These calculated values have been blurred a little, so none is exact

1. monoclinic hafnium oxide (P2₁/c, No. 14), Ti–N defect pair (Ti_Hf–N_O): approximate DFT-HSE06 (remark: the host may rearrange around N_O–Ti_Hf(+5)) ε(3+/5+) − Ev 0.84 eV
2. zircon-type hafnium silicate, oxygen divacancy (V_O–V_O): approximate DFT-HSE06 ε(+/2+) − Ev 3.54 eV
3. α-alumina, C–C defect pair (C_Al–C_Al): approximate DFT-HSE06 (remark: the host may rearrange around C_Al–C_Al(0); C_Al–C_Al(0) may not be converged) ε(2-/0) − Ev 5.55 eV
4. wurtzite gallium nitride (P6₃mc, No. 186), vacancy–P defect pair (V_N–P_N): approximate DFT-HSE06 ε(+/3+) − Ev 0.34 eV
5. ordered Hf₀.₅Zr₀.₅O₂ (Pc, No. 7), Sr–N defect pair (Sr_Hf–N_O), ordered alloy: approximate DFT-HSE06 ε(0/+) − Ev 2.37 eV
6. wurtzite aluminum nitride, O–B defect pair (O_N–B_Al): approximate DFT-HSE06 ε(0/+) − Ev 5.1 eV
7. baddeleyite (zirconia), Si–Ca defect pair (Si_Zr–Ca_Zr): approximate DFT-HSE06 (remark: some electrons of Ca_Zr–Si_Zr(-3) may be the host's own) ε(3-/2-) − Ev 5.35 eV